At room temperature, RbI$_{0.78}$Cl$_{0.22}$ has an ML-estimated shear modulus of 5.4 GPa.
Near room temperature, the ML-estimated isotropic shear modulus of Cu$_2$SiO$_4$ is 51 gigapascals.
Under ambient conditions, N$_{0.935}$Ti$_{0.7}$Zr$_{0.3}$ has an ML-estimated shear modulus of 168 GPa.
Zn$_{13}$Tb's ML-estimated polycrystalline shear modulus is 51 GPa.